Estimates from a network trained on simulations for known or invented materials (not first-principles results).

With ML-r2SCAN, we obtain for BeZnCuF7 [P2_1/c] a mean electron mass of 17.3 m_e. Calculations on Ca16OsSi7O32 [Cm] with ML-r²SCAN+U, without spin-orbit coupling, over all directions yield a mean electron mass of 15.1 m_e. Calculations on CsRbNaSb [P-3m1] with ML-r²SCAN+rVV10 yield a mean electron mass of 0.178 m_e. With ML-HSE06 with spin-orbit coupling where it matters, over all directions, we obtain for Pb2ZnSi2O7 [C2/c] a mean electron mass of 0.74 m_e.